# Surrogate-model predictions for real and hypothetical materials (not simulated directly)

We ran ML-r2SCAN+rVV10 on HfW2O8 (hafnium tungstate) (Cmmm) and found that its heat of formation is -2.66 eV per atom.
We ran ML-DFT (r2SCAN) on ScCrGa2 (Fm-3m) and found that its heat of formation is -0.36 eV per atom.
We ran ML-DFT (r2SCAN) on SrIrTlH6 (F-43m) and found that its heat of formation is -0.37 eV per atom.
When Y3Pd4Si4 (Immm) is calculated with ML-DFT (r2SCAN), the heat of formation is -1.01 eV per atom.